These calculated values have been blurred a little, so none is exact

Q: What does approximate DFT-HSE06 give for the vacancy-Cl pair (v_O–Cl_O) in alpha-Al2O3 (remark: the host may rearrange around Cl_O–v_O(-1); the host may rearrange around Cl_O(-1))?
A: The binding energy E_b (Cl_O (q = -1) + v_O (q = 0) → (Cl_O-v_O) (q = -1), positive = bound) is 1.77 eV.

Task: estimate the approximate DFT-HSE06 result for the Ti-Si pair (Ti_Hf–Si_Hf) in m-HfO2.
Answer: binding energy E_b (Si_Hf (q = 0) + Ti_Hf (q = -1) → (Si_Hf-Ti_Hf) (q = -1), positive = bound) 0.72 eV